Approximate values: calculated results with some random noise added.

For a zirconium–magnesium defect pair (Zr(Si)–Mg(Si)) in alpha-quartz SiO2 (P3221) (remark: Mg_Si–Zr_Si(0) has rearranged away from the named sites; the host may rearrange around Mg_Si–Zr_Si(0); the host may rearrange around Mg_Si(0)), we find the approximate HSE06 hybrid DFT complex binding energy (neutral pair from neutral constituents, energy released on pairing) to be about 2.11 eV.
In approximate HSE06 + SOC, the CBO (In0.375Al0.625As relative to GaAs0.5625Sb0.4375) associated with the junction between GaSb0.4375As0.5625 and Al0.625In0.375As (substrate: InP(001)) is 0.34 eV.
Approximate r2SCAN meta-GGA segregation energy at the most favorable site for Os in Ag at 450 K: -0.1 eV.
For the energy at the top of the highest solute-atom jump for v(Nb)-mediated W(Nb) diffusion in Nb, the approximate r2SCAN meta-GGA value is about 1.0 eV.
Within approximate r²SCAN+rVV10 with HSE06 band edges, the VBO (BiOBr relative to BiTeBr) for a bilayer with BiTeBr on top of BiOBr (remark: this method failed a lab check: barrier for holes) comes to -1.5 eV.
In approximate r²SCAN (VASP, relaxed, k points: 3), the E_seg (bulk → site) associated with the Ga-doped a-Ti0.50Si0.50/Si contact (wide sample 3, dopant on Si site 6 in plane 2, coordination: 2 Ti + 4 Si) is about -1.0 eV.
